These notes report only estimates from a machine-learned model of what the named methods would give, not calculations or measurements. Some random noise has been added.

The ML-predicted r2SCAN+rVV10 value of the relaxed separation work (lower of the values for leaving the impurity on the film or on the substrate) for Al(111) bonded to fluorite-type SrF2(110) with 1.1e15 atoms/cm² of F in between (remark: this method failed a lab check: a work of adhesion's change between two substrates) is about 0.8 J/m².
Modelling Nb(110) on niobium monoxide-type NbO(110) with O at a dose of 5.0e14 cm^-2 trapped beneath the film (remark: this method has passed no lab check, and failed one on pairs that react) with ML-predicted r2SCAN+rVV10, one finds that the relaxed work of separation (cost per unit area of detaching the film, with the impurity on the more favourable face) is 3.1 J/m².
Applied to an extra Ni atom between lattice sites at the junction of amorphous Y0.6B0.4O1.5 and Si(001) (remark: an idealized interface; a learned potential made the glass), ML-predicted r2SCAN gives the interface segregation energy (lowest-energy interface site minus semiconductor bulk site) as 0.01 eV.
Property: minimum segregation energy (interface minus semiconductor interior, at the most favourable site); system: interstitial Ni at the junction of Rh2Ge and Ge(111) (remark: an idealized interface); ML-predicted r2SCAN value: -1.66 eV.
Here the neutral binding energy (referenced to the two isolated neutral defects, positive if pairing is favoured) for the 1NN complex of vanadium at an interstitial site with the Bi-on-Ti substitution in tetragonal SrTiO3 is given by ML-predicted HSE06 as 1.5 eV.
ML-predicted HSE06 predicts the defect-pair binding energy (all species neutral, positive for attraction) for the Cu-on-Ge substitution paired with an extra Co atom between lattice sites at nearest-neighbour distance in rutile GeO2 to be 4.3 eV.
For a single Li interstitial at the boundary between SiGe(001) and a film of amorphous Hf0.9Si0.1O1.45N0.36 (remark: an idealized interface; a learned potential made the glass), the ML-predicted r2SCAN segregation energy (energy change on moving the dopant from inside the semiconductor to its most stable interface site) is -2.1 eV.
Note on tetragonal zirconia-type ZrO2(001) coated with Mo(110), with 0.85 ML of C at the boundary (remark: this method failed a lab check: a work of adhesion's change between two substrates): work of separation (relaxed separated slabs minus the joined interface, per unit area, with the impurity on its preferred side) with ML-predicted r2SCAN+rVV10 is 0.5 J/m².
The ML-predicted HSE06 functional places the pair dissociation energy (energy needed to split the neutral pair into isolated neutral defects) for the Sc_i defect and substitutional Be on the Ce site side by side in fluorite CeO2 at about 5.8 eV.
Entry for the YGa6/SiGe(001) heterointerface hosting substitutional P (remark: an idealized interface): ML-predicted r2SCAN segregation energy per dopant atom = -0.97 eV.
In ML-predicted HSE06, the neutral-pair binding energy (positive when the pair is more stable than its separate neutral parts) associated with a single vacancy directly beside substitutional Bi on the Ge site in Ge (Fd-3m) is about 1.9 eV.
Entry for the Al-on-Si substitution and an extra S atom between lattice sites on neighbouring sites in SiGe: ML-predicted HSE06 pair stabilization energy (energy saved by combining two neutral defects into a neutral complex) = about 0.6 eV.
Going by ML-predicted r2SCAN, the segregation energy (dopant energy at the best interface site minus that inside the semiconductor) for one C atom in an interstitial position at the interface between Ni2Ge and Si(110) (remark: an idealized interface) should be about -2.01 eV.
The pair binding energy (energy of the isolated neutral defects minus that of the neutral pair) for one Au atom in an interstitial position directly beside the Cu-on-B substitution in BN (F-43m), according to ML-predicted HSE06, is 2.7 eV.
Estimated neutral complex binding energy for Ag on the Si sublattice and one Cu atom in place of a host Si atom in adjacent positions in the SiGe (F-43m) lattice (ML-predicted HSE06): 0.4 eV.
